Estimates for ideal, clean interfaces

interface between Pt(001) and RhSi(110) (FeSi type); surrogate r²SCAN+rVV10 (remark: this method has passed no lab check, and failed one on pairs that react); work of separation W<sub>sep</sub>: 4.09 J/m²
Mo(110) covered by NbSi<sub>2</sub>(10-11); surrogate r²SCAN+rVV10; work of separation W<sub>sep</sub>: 4.33 J/m²
Bi<sub>2</sub>Te<sub>3</sub>(0001) covered by BiI<sub>3</sub>(0001); surrogate r²SCAN+rVV10; work of separation W<sub>sep</sub>: 0.24 J/m²
Pt(100) covered by PtSi(011); surrogate r²SCAN+rVV10; work of separation W<sub>sep</sub>: 4.12 J/m²
tetragonal MoO<sub>2</sub>(101) covered by YPt<sub>2</sub>(110); surrogate r²SCAN+rVV10; work of separation W<sub>sep</sub>: 2.49 J/m²
Ge(111) covered by V<sub>3</sub>Sb(100); surrogate r²SCAN+rVV10 (remark: this method failed a lab check: work of separation); work of separation W<sub>sep</sub>: 2.82 J/m²
Cu<sub>3</sub>NbS<sub>4</sub>(100) covered by NaMgF<sub>3</sub>(101); surrogate r²SCAN+rVV10; work of separation W<sub>sep</sub>: 0.71 J/m²
SiGe(110) covered by MgAu(100); surrogate r²SCAN+rVV10 (remark: this method failed a lab check: work of separation); work of separation W<sub>sep</sub>: 2.03 J/m²
Ba<sub>3</sub>TiS<sub>5</sub>(001) covered by Ag(100); surrogate r²SCAN+rVV10 (remark: this method failed a lab check: work of separation); work of separation W<sub>sep</sub>: 0.86 J/m²
PtGe<sub>2</sub>(010) covered by PdCoO<sub>2</sub>(01-12); surrogate r²SCAN+rVV10; work of separation W<sub>sep</sub>: 1.74 J/m²
interface between Cd(0001) and Mo<sub>2</sub>N(001) (anti-anatase type); surrogate r²SCAN+rVV10 (remark: this method has passed no lab check, and failed one on pairs that react); work of separation W<sub>sep</sub>: 1.85 J/m²
Cs<sub>2</sub>TeCl<sub>6</sub>(110) covered by Th(100); surrogate r²SCAN+rVV10 (remark: this method failed a lab check: work of separation); work of separation W<sub>sep</sub>: 2.38 J/m²
YGe(111) covered by Al(111); surrogate r²SCAN+rVV10; work of separation W<sub>sep</sub>: 1.62 J/m²
Pt<sub>2</sub>Si(112) covered by Ru<sub>2</sub>B<sub>3</sub>(10-10); surrogate r²SCAN+rVV10; work of separation W<sub>sep</sub>: 3.75 J/m²
I41/amd YSi2(101) on I-4 ZnGa2Se4(001); surrogate r²SCAN+rVV10 (remark: this method failed a lab check: work of separation); work of separation W<sub>sep</sub>: 1.84 J/m²
Rb<sub>2</sub>S<sub>3</sub>(110) covered by InSb(110); surrogate r²SCAN+rVV10; work of separation W<sub>sep</sub>: 0.31 J/m²
Fm-3m Ni(100) on I4/mcm Cr5B3(112); surrogate r²SCAN+rVV10; work of separation W<sub>sep</sub>: 4.63 J/m²
Fd-3m LiGa(110) on Fd-3m MgCu2(111); surrogate r²SCAN+rVV10; work of separation W<sub>sep</sub>: 2.24 J/m²
I4/mmm Na2HgO2(001) on I-42m Cu2HgGeS4(001); surrogate r²SCAN+rVV10; work of separation W<sub>sep</sub>: 0.42 J/m²
Ag<sub>2</sub>BaSnS<sub>4</sub>(010) covered by La<sub>2</sub>O<sub>2</sub>S(0001); surrogate r²SCAN+rVV10; work of separation W<sub>sep</sub>: 0.42 J/m²
I222 Ag2BaSnS4(010) on R-3m NaErS2(0001); surrogate r²SCAN+rVV10; work of separation W<sub>sep</sub>: 0.32 J/m²
cubic ZrO<sub>2</sub>(111) covered by ScPt(111); surrogate r²SCAN+rVV10 (remark: this method failed a lab check: work of separation); work of separation W<sub>sep</sub>: 1.42 J/m²
TiGa<sub>3</sub>(112) covered by Cu(100); surrogate r²SCAN+rVV10; work of separation W<sub>sep</sub>: 2.94 J/m²
HfGe<sub>2</sub>(010) covered by Ti<sub>2</sub>O<sub>3</sub>(0001); surrogate r²SCAN+rVV10; work of separation W<sub>sep</sub>: 2.23 J/m²
SiS<sub>2</sub>(110) covered by Cu<sub>3</sub>Al(100); surrogate r²SCAN+rVV10 (remark: this method failed a lab check: work of separation); work of separation W<sub>sep</sub>: 0.27 J/m²
P-6m2 WC(10-10) on P42/mnm MnF2(100); surrogate r²SCAN+rVV10 (remark: this method failed a lab check: work of separation); work of separation W<sub>sep</sub>: 0.63 J/m²
interface between Ca(001) and HfGeO<sub>4</sub>(001) (scheelite type); surrogate r²SCAN+rVV10 (remark: this method failed a lab check: a work of adhesion's change between two substrates); work of separation W<sub>sep</sub>: 2.81 J/m²
TaNi<sub>2</sub>(110) covered by YCu<sub>5</sub>(0001); surrogate r²SCAN+rVV10; work of separation W<sub>sep</sub>: 3.74 J/m²
P63/mmc Tc(0001) on P-62m Pd2Si(10-10); surrogate r²SCAN+rVV10; work of separation W<sub>sep</sub>: 3.9 J/m²
NiMnSb(110) covered by VN(100); surrogate r²SCAN+rVV10; work of separation W<sub>sep</sub>: 1.92 J/m²
As(0001) covered by tetragonal MoO<sub>2</sub>(101); surrogate r²SCAN+rVV10; work of separation W<sub>sep</sub>: 0.74 J/m²
Sr<sub>2</sub>NBr(10-14) covered by RbBr(110); surrogate r²SCAN+rVV10; work of separation W<sub>sep</sub>: 0.35 J/m²